Crystal, Symmetry, Method, Difference between the lowest direct and fundamental band gaps (E_dir − Eg) in DD-r2SCANH [eV]
monoclinic ZnAl₂SiP₄, Cm, ML-DD-r²SCANH, 0.052
monoclinic LiBe₂AlTe₄, Pc, ML-DD-r²SCANH, 0.082
rhombohedral MgSbO₂Br, R3m, ML-DD-r²SCANH with spin-orbit coupling, 0.462
trigonal Lu₂TlGe₃O₁₀, P3̄1m, ML-DD-r²SCANH with spin-orbit coupling, 0.215
triclinic GaVSi₇O₁₈, P1, ML-DD-r²SCANH with spin-orbit coupling, 0.008
rhombohedral Mg₃Cd₂I₆Br₄, R3̄m, ML-DD-r²SCANH with spin-orbit coupling, 0.015
orthorhombic PO₂, Pnma, ML-DD-r²SCANH with spin-orbit coupling, 0.130
tetragonal AgMg₂ScTe₄, I4̄2m, ML-DD-r²SCANH with spin-orbit coupling, 0.171
monoclinic Ag₄₇InS₂₄, P2/m, ML-DD-r²SCANH with spin-orbit coupling, 0.016
monoclinic BiLaSe₃, P2₁/m, ML-DD-r²SCANH with spin-orbit coupling, 0.054
monoclinic AgBe₂AlS₄, Pc, ML-DD-r²SCANH, 0.097
monoclinic Rb₂HfO₃, C2/m, ML-DD-r²SCANH with spin-orbit coupling, 0.043